According to ML-r2SCAN+rVV10, YAsS4 (space group P-1) has an electron effective mass of 0.92 m_e.

At the ML-r2SCAN+rVV10 level, tetragonal intermetallic FrKSr2Bi2 (space group P4mm) shows an electron effective mass of 0.166 m_e.

According to ML-r2SCAN+rVV10, tetragonal AgZnPSe4 (space group I-4) has an electron effective mass of 0.76 m_e.

At the ML-r2SCAN+rVV10, without spin-orbit coupling, over all directions level, tetragonal gadolinium niobium indium oxide (Gd3Nb4InO16) (space group P4/mmm) shows an electron effective mass of 1.04 m_e.

At the ML-r2SCAN level, PbSO3 (space group Pm) shows an electron effective mass of 0.80 m_e.

At the ML-r2SCAN+rVV10 level, Ba2(O2)F2 (space group C2/m) shows an electron effective mass of 1.16 m_e.

At the ML-r2SCAN level, Ra6Si2GeO12 (space group P21/m) shows an electron effective mass of 0.40 m_e.

According to ML-r2SCAN+rVV10, monoclinic radium tin selenide (RaSnSe3) (space group C2/c) has an electron effective mass of 0.46 m_e.

At the ML-r2SCAN+rVV10 level, orthorhombic holmium gallium bromide (HoGaBr6) (space group Immm) shows an electron effective mass of 0.71 m_e.

According to ML-r2SCAN, cubic rubidium zinc fluoride (RbZnF3) (space group Pm-3m) has an electron effective mass of 0.45 m_e.

According to ML-r2SCAN+rVV10, tetragonal CaLaSe2F (space group P4/nmm) has an electron effective mass of 0.39 m_e.

At the ML-r2SCAN level, tetragonal PbMg7Hg4Zn4S16 (space group I-4) shows an electron effective mass of 0.33 m_e.

According to ML-r2SCAN+rVV10, hexagonal cesium sulfide (Cs2S) (space group P63/mmc) has an electron effective mass of 0.43 m_e.

At the ML-r2SCAN+rVV10 level, monoclinic rubidium lanthanum titanium sulfide (RbLaTiS4) (space group P21/m) shows an electron effective mass of 2.22 m_e.

At the ML-r2SCAN level, triclinic C12H24N6O6S4 (space group P-1) shows an electron effective mass of 6.1 m_e.

According to ML-r2SCAN+rVV10, Ag2HgH15C6N6O15 (space group P21/c) has an electron effective mass of 8.1 m_e.